Crystal; Symmetry; Case; Functional; Remark; Result
MnCa5S6; C2/m; (131) surface plane, from the bulk band edges; ML-r²SCAN; -; ionization potential 4.52 eV
RhNi15Ba16O48; Cm; (11-1) surface plane; ML-r2SCAN+U; -; surface formation energy 0.79 J m-2
VNi2Ga/Si(111) metal-semiconductor junction, with interfacial Te; -; -; ML-r²SCAN; -; interfacial energy γ 0.24 J m-2
HgRb4S3; Cc; V_Rb^{×}, Rb-rich conditions; ML-r2SCAN+rVV10; -; energy of formation 3.03 eV
Bi18Na2CSe3O39; P21/c; -; ML-HSE; -; predicted bandgap 3.43 eV
Pm-3m TaIr3(111) on I4/mmm Ba2HfS4(001); -; -; ML-r2SCAN+rVV10 with HSE06 band edges; this method failed a lab check; n-type Schottky barrier height -0.78 eV
Cu(001) on Li2CO3(001) (zabuyelite structure); -; -; ML-r2SCAN+rVV10 with HSE06 band edges; -; n-type Schottky barrier height 3.72 eV
Ta2Se/1L Sb2Te3 junction; -; -; ML-r2SCAN+rVV10; -; unrelaxed separation energy per unit area 0.31 J m-2